Estimated by a model fitted to DFT

Q: What does ML-HSE06 give for one Ag atom in place of a host Si atom and a single Ti atom replacing Si side by side in 4H-SiC?
A: The binding energy with pair and constituents neutral is 0.14 eV.

Task: estimate the ML-predicted HSE06 result for the V_O-C_i pair in B4 ZnO (remark: shallow levels aren't counted).
Answer: transition level above valence band (+1/0) 1.91 eV